Estimates, from a fitted model

For each compound: ML-estimated longitudinal sound velocity [m/s]; ML-estimated thermal conductivity [W/(m K)]; ML-estimated Debye θ [K]; ML-estimated atomic volume [Å³]
Pt1 Sn1 Y1 | 4300, 18.1, 264, 21